Properties predicted by machine learning for real and hypothetical materials (not first-principles results).

crystal & space group & theory & remark & result \\
\hline
Al$_2$GeTe & C2/m & ML-hybrid DFT (HSE06) & - & estimated E$_g$ 1.0 eV \\
Ca$_2$Pd$_6$B & Fm$\bar{3}$m & ML-r2SCAN, quasi-harmonic to first order & - & average linear CTE at 300 K (r2SCAN) 13 ×10⁻⁶ K⁻¹ \\
InP$_{0.5625}$As$_{0.4375}$–In$_{0.5}$Ga$_{0.5}$As$_{0.6875}$Sb$_{0.3125}$ heterointerface, coherently strained to (001)-oriented InAs$_{0.875}$P$_{0.125}$ & - & ML-HSE06 with spin–orbit coupling & this method failed a lab check & conduction-band offset (second layer minus the first layer) 0.0 eV \\
Nb3Sn on Ge(111) & - & ML-r2SCAN with HSE06 band edges & this method failed a lab check & Schottky barrier to the conduction band 0.5 eV \\
TeN$_4$ & Fdd2 & ML-DFT (r2SCAN) & - & formation energy from the elements 0.3 eV/atom \\
amorphous Si64Zr15Ca11B10 oxynitride with 76% N & - & ML-DFT (r2SCAN) & a learned potential made the glass & static dielectric constant 11 \\
Ho$_2$Ta$_4$RuC$_4$ & P3m1 & ML-DFT (r2SCAN) & - & shear modulus μ 117 GPa \\
amorphous Si62Al23La15 oxynitride with 27% N & - & ML-r2SCAN+rVV10 & a learned potential made the glass & mass density ρ$_m$ 3.4 g/cm^3 \\
BeCdZn$_2$P$_8$ & C2 & ML-hybrid DFT (HSE06) & - & optical dielectric constant 9 \\
P$_{21}$Zn$_{79}$ amorphous alloy & - & ML-r2SCAN with HSE06's shift & a learned potential made the glass; this method failed a lab check & estimated Tauc band gap 1.8 eV \\
amorphous Al56Si20Y13Fe11 oxide & - & ML-r2SCAN+rVV10 & a learned potential made the glass & Young's modulus 116 GPa \\
a-Ag$_{42}$Hf$_{26}$Se$_{32}$ & - & ML-r2SCAN+rVV10 & a learned potential made the glass & formation energy -0.5 eV/atom \\